Predictions of a model fitted to DFT for known or invented materials.

Sn3VO5 (No. 1) by ML-r²SCAN+U -> effective mass of electrons 1.85 m_e
SrIrTlH6 (No. 216), (111) surface by ML-DFT (r2SCAN) -> ionization potential 4.24 eV
glassy Ti33Zr23In9B35 (at.%) by ML-DFT (r2SCAN) (remark: a learned potential made the glass; the modulus is about 15% above a fully relaxed glass's) -> Young's modulus E 140 GPa
SbRhS (No. 198), point defect V(Rh) by ML-hybrid DFT (HSE06) (remark: further charges may be stable) -> acceptor ionization energy (0/−1) 0.70 eV
TiIr on top of AlAs(001) by ML-DFT (r2SCAN) -> interface energy 0.87 J/m2
YAlSe3 (No. 36) by ML-hybrid DFT (HSE06) -> predicted energy gap 2.67 eV
Ba2YGaTe5 (No. 36), point defect Li(Ba), at the defect's most favorable μ limit by ML-r²SCAN+rVV10 with HSE06 band edges (remark: further charges may be stable) -> formation energy with the Fermi level at midgap 0.82 eV
La2Ir3AuSn2 (No. 156) by ML-DFT (r2SCAN) -> bulk modulus B 113 GPa